compound & space group & theory & high-frequency relative permittivity \\
\hline
Y$_{2}$SbAsO$_{6}$ & F$\bar{4}$3m, no. 216 & ML-HSE06, on the structure from r2SCAN & 4.2 \\